Estimates for ideal, clean interfaces

Im-3m Ta(110) on P4/n SrBr2(100); estimated r2SCAN+rVV10 (remark: this method failed a lab check: work of separation); ideal work of separation 0.8 J/m²
tetragonal Ti2N(210)/cubic LaMg2(111) interface; estimated r2SCAN+rVV10; ideal work of separation 2.5 J/m²
hexagonal NdGa2(10-12)/orthorhombic PtGeSe(100) interface; estimated r2SCAN+rVV10 (remark: this method failed a lab check: work of separation); ideal work of separation 2.2 J/m²
hexagonal Pt2Si3(0001)/cubic VH2(111) interface; estimated r2SCAN+rVV10; ideal work of separation 2.1 J/m²
tetragonal MgF2(100)/trigonal Hf2N2S(0001) interface; estimated r2SCAN+rVV10; ideal work of separation 0.8 J/m²
Pnma SrNbO3(100) on F-43m AlP(110); estimated r2SCAN+rVV10 (remark: this method failed a lab check: work of separation); ideal work of separation 1.9 J/m²
P4/mbm Nb3Si2(110) on P-31m InSiTe3(0001); estimated r2SCAN+rVV10 (remark: this method failed a lab check: work of separation); ideal work of separation 1.7 J/m²
cubic Nb3Al2C(100)/monoclinic InNbO4(010) interface; estimated r2SCAN+rVV10 (remark: this method failed a lab check: work of separation); ideal work of separation 2.5 J/m²
rhombohedral Ni3Se2(10-11)/layered hexagonal MgMoN2(10-12) interface; estimated r2SCAN+rVV10 (remark: this method failed a lab check: work of separation); ideal work of separation 1.1 J/m²
trigonal Ti2O(0001)/orthorhombic YAlO3(110) interface; estimated r2SCAN+rVV10 (remark: this method failed a lab check: work of separation); ideal work of separation 2.8 J/m²
hexagonal CuS(0001)/rhombohedral Bi2GeTe4(0001) interface; estimated r2SCAN+rVV10 (remark: this method failed a lab check: work of separation); ideal work of separation 0.6 J/m²
tetragonal TaAs(001)/cubic Laves phase NdPt2(100) interface; estimated r2SCAN+rVV10; ideal work of separation 3.7 J/m²
I4/mmm WSi2(110) on I4/mmm Y2BiO2(103); estimated r2SCAN+rVV10; ideal work of separation 1.7 J/m²
R3m MoS2(0001) on I4/mmm K2MgH4(001); estimated r2SCAN+rVV10; ideal work of separation 0.3 J/m²
body-centered cubic Na(100)/tetragonal Mo3B2(201) interface; estimated r2SCAN+rVV10; ideal work of separation 1.4 J/m²
hexagonal close-packed Lu(10-11)/hexagonal Ti2GaC(0001) interface; estimated r2SCAN+rVV10; ideal work of separation 3.2 J/m²